Crystal; Space group; Functional; Result
HfNiPdZn; I-4m2; ML-DFT (r2SCAN); Drude plasma frequency 2.24 eV
CdBeSe₂; Pna2₁; ML-r2SCAN and r2SCAN+rVV10; static relative permittivity 9.1